Neither calculated nor measured, every value below is a machine-learned model's estimate of what the named method would find. Some random noise has been added.

The ML-predicted r²SCAN interfacial dopant segregation energy for the Ni_i defect at the junction of NbGe<sub>2</sub> and Si(001) (remark: an idealized interface) is -1.2 eV.
For the best-site segregation energy for vanadium at an interstitial site at the interface of Ge(111) with an overlayer of Cr (remark: an idealized interface), the ML-predicted r²SCAN value is about -2.9 eV.
Question: For the Cl interstitial at the interface between Yb<sub>3</sub>Ge<sub>5</sub> and Si(111) (remark: an idealized interface), what is the interfacial segregation energy in ML-predicted r²SCAN? Answer: -4.3 eV.
The predicted best-site segregation energy (interface minus semiconductor interior) for one Sc atom in an interstitial position at an interface site in the Ru/Ge(001) stack (remark: an idealized interface), using ML-predicted r²SCAN, is about -2.15 eV.
With exchange and correlation described by ML-predicted r²SCAN, the segregation energy for P on a host lattice site at the interface between ScGa<sub>2</sub> and Si(001) (remark: an idealized interface) is -0.64 eV.
Question: For Al occupying one Si site at the boundary between Si(111) and a film of Y<sub>3</sub>Ge<sub>5</sub> (AlB2 type with ordered vacancies) (remark: an idealized interface), what is the minimum segregation energy (interface minus semiconductor interior, at the most favourable site) in ML-predicted r²SCAN? Answer: about -1.0 eV.
The segregation energy for Y<sub>5</sub>Sn<sub>3</sub> on Si(001) with Ge at a site normally held by Si at the interface (remark: an idealized interface), according to ML-predicted r²SCAN, is -0.18 eV.
Using ML-predicted r²SCAN, we find that the best-site segregation energy (interface minus semiconductor interior) for the Zr_i defect sitting between the GdSi<sub>2</sub> film and the Si(001) surface (remark: an idealized interface) is -3.23 eV.
The table lists the ML-predicted r²SCAN solute segregation energy (energy with the dopant at its preferred interface site less that with it in the semiconductor) for C at an interstitial site placed at the a-Y<sub>2</sub>O<sub>3</sub>-on-Si(001) interface (remark: an idealized interface; a learned potential made the glass) as about -1.0 eV.
Next is Zn at an interstitial site sitting between the BaSi film and the Si(001) surface (remark: an idealized interface), where ML-predicted r²SCAN puts the dopant segregation energy (best interface site relative to the semiconductor interior, negative if the interface is preferred) at -2.20 eV.
Note that the ML-predicted r²SCAN energy of segregation (dopant at the optimal interface site minus dopant in the semiconductor) for a single vanadium interstitial at the plane of contact between HfSi and SiGe(110) (remark: an idealized interface) is -2.3 eV.
